Estimates, from a fitted model

# ML-estimated melting temperature T_m [K]; ML-estimated volume per atom [Å³]; ML-estimated bulk modulus [GPa]; ML-estimated formation enthalpy [eV/atom]; ML-estimated highest Γ-point phonon frequency [cm-1]
Ca(OH)2·H2O | 770 9.01 34 -1.68 4200
KO2.17Pd0.93 | 1200 15.40 61 -1.04 600
Co2CCl3Br4 | 480 26.2 12 -0.59 900
GaNaBaCl6 | 830 27.5 22 -2.10 330
BiTi | 1400 23.6 72 -0.38 230
SBr4 | 310 32.7 9 -0.13 410
RhDySi3 | 1700 16.67 130 -0.79 420
Ta3P5O0.02 | 2000 15.93 180 -0.78 460
Mn2SO4 | 1300 12.95 73 -1.81 1000
CaBNO | 1700 11.82 90 -2.25 1900
Ag3In4Al3Se12 | 1200 26.3 39 -0.69 380
ErAl12 | 1100 17.81 78 -0.16 350
Bi2Te2Rh3 | 1200 22.1 90 -0.33 220
Ti0.32W0.68C | 3000 10.27 360 -0.43 730
Fe2Ga3Se2 | 1100 17.36 70 -0.42 310
Ni4MgLu | 1500 14.01 140 -0.39 330
Ag2BeF4 | 760 13.09 50 -2.14 820
TlTbO3 | 1800 14.36 150 -2.34 580
Y26In9Ru8 | 1300 25.9 70 -0.51 210
Al2Nb | 2000 16.07 140 -0.40 410
RbGeO3 | 1000 17.54 35 -1.89 870
Pd6V3Ta | 1700 14.51 190 -0.24 260
Gd26In9Os8 | 1400 26.3 67 -0.45 180
GeH3 | 180 13.79 6.6 0.18 2400
Cu11Na3Te16 | 860 24.7 43 -0.26 210
Na8CeS6 | 1200 23.1 34 -1.49 290
GdRb | 810 54.4 9 0.14 110
BeAs2 | 1300 19.03 71 -0.25 540
AuPrGe | 1600 22.4 90 -0.85 190
Cd2Si | 850 21.9 63 0.02 210
Bi2Co3Cs3Br18 | 680 34.3 12 -1.02 240
Ni2RbCs2TeF11 | 980 17.64 28 -2.49 580